A fitted model's guesses

Within ML-r²SCAN+rVV10, Cu (111) deposited on HfSiO4 (101) (remark: this method failed a lab check) is found to have a separation work of 1.09 J m-2.

Within ML-r²SCAN+rVV10, Pd(001) on RuO2(110) (rutile structure) (remark: this method failed a lab check) is found to have a separation work of 2.01 J m-2.

Within ML-r²SCAN+rVV10, Pb (111) deposited on ZrC (110) (remark: this method failed a lab check) is found to have a separation work of 2.29 J m-2.

Ca (111) deposited on La2O3 (0001) was studied in ML-r²SCAN+rVV10 (remark: this method failed a lab check), where its separation work equals 0.86 J m-2.

NiAl (110) deposited on LaPO4 (010) was studied in ML-r²SCAN+rVV10 (remark: this method failed a lab check), where its separation work equals 0.58 J m-2.

Within ML-r²SCAN+rVV10, CuPd (110) deposited on LiYF4 (101) (remark: this method failed a lab check) is found to have a separation work of 0.49 J m-2.

La(111) on Y2Si2O7(110) (thortveitite structure) was studied in ML-r²SCAN+rVV10 (remark: this method failed a lab check), where its separation work equals 1.23 J m-2.

Within ML-r²SCAN+rVV10, Re (0001) deposited on SrO-terminated SrTiO3 (001) (remark: this method failed a lab check) is found to have a separation work of 0.92 J m-2.

Within ML-r²SCAN+rVV10, CuAu(101) on Y2SiO5(−111) (X2 oxyorthosilicate structure) (remark: this method failed a lab check) is found to have a separation work of 0.94 J m-2.

Pt(111) on Pt2Si(100) (ThH2 structure) was studied in ML-r²SCAN+rVV10 (remark: this method failed a lab check), where its separation work equals 3.55 J m-2.

Ba(110) on YF3(111) (β-YF3 structure) was studied in ML-r²SCAN+rVV10 (remark: this method failed a lab check), where its separation work equals 0.73 J m-2.

Within ML-r²SCAN+rVV10, Ba (110) deposited on Mo5Si3 (101) (remark: this method failed a lab check) is found to have a separation work of 2.11 J m-2.

Within ML-r²SCAN+rVV10, Mo(110) on Ti-ended Ti2AlC(0001) (211 MAX structure) (remark: this method failed a lab check) is found to have a separation work of 5.19 J m-2.

Within ML-r²SCAN+rVV10, W(110) on N-ended TaN(11−21) (ε-TaN structure) (remark: this method failed a lab check) is found to have a separation work of 4.01 J m-2.

Pt3Sn (111) deposited on YF3 (111) was studied in ML-r²SCAN+rVV10 (remark: this method failed a lab check), where its separation work equals 0.56 J m-2.

Rh (001) deposited on SrMoO3 (110) was studied in ML-r²SCAN+rVV10 (remark: this method failed a lab check), where its separation work equals 2.54 J m-2.

Within ML-r²SCAN+rVV10, Ni (111) deposited on MoSi2 (101) (remark: this method failed a lab check) is found to have a separation work of 4.33 J m-2.

Cu (111) deposited on Mo2C (111) was studied in ML-r²SCAN+rVV10 (remark: this method failed a lab check), where its separation work equals 3.10 J m-2.

Within ML-r²SCAN+rVV10, Ru (0001) deposited on KMgF3 (110) (remark: this method failed a lab check) is found to have a separation work of 0.65 J m-2.

Within ML-r²SCAN+rVV10, K(110) on SiO2(100) (rutile structure) (remark: this method failed a lab check) is found to have a separation work of 0.29 J m-2.

Within ML-r²SCAN+rVV10, Bi (0001) deposited on Cu2O (111) (remark: this method failed a lab check) is found to have a separation work of 0.76 J m-2.

Within ML-r²SCAN+rVV10, Co(0001) on AlF3(10−10) (rhombohedral trifluoride structure) (remark: this method failed a lab check) is found to have a separation work of 0.26 J m-2.

Within ML-r²SCAN+rVV10, Cu (001) deposited on HfSiO4 (101) (remark: this method failed a lab check) is found to have a separation work of 1.25 J m-2.

Within ML-r²SCAN+rVV10, NiAl (110) deposited on MoSi-terminated Mo5Si3 (110) (remark: this method failed a lab check) is found to have a separation work of 3.64 J m-2.

Pt(111) on Ta-ended Ta2N(0001) (ε-Fe2N structure) was studied in ML-r²SCAN+rVV10 (remark: this method failed a lab check), where its separation work equals 6.21 J m-2.

Pb (111) deposited on Zr-terminated CaZrO3 (010) was studied in ML-r²SCAN+rVV10 (remark: this method failed a lab check), where its separation work equals 0.58 J m-2.

Au (111) deposited on TiC (110) was studied in ML-r²SCAN+rVV10 (remark: this method failed a lab check), where its separation work equals 2.88 J m-2.

Sn(100) on LaGaO3(010) (orthorhombic perovskite structure) was studied in ML-r²SCAN+rVV10 (remark: this method failed a lab check), where its separation work equals 1.43 J m-2.

Sb(0001) on LiTaO3(11−20) (lithium niobate structure) was studied in ML-r²SCAN+rVV10 (remark: this method failed a lab check), where its separation work equals 0.35 J m-2.

Within ML-r²SCAN+rVV10, Ir (001) deposited on NiSi (011) (remark: this method failed a lab check) is found to have a separation work of 4.73 J m-2.

Nb (110) deposited on C54-type TiSi2 (001) was studied in ML-r²SCAN+rVV10 (remark: this method failed a lab check), where its separation work equals 4.31 J m-2.

Within ML-r²SCAN+rVV10, Ta(110) on ScPO4(100) (zircon structure) (remark: this method failed a lab check) is found to have a separation work of 1.22 J m-2.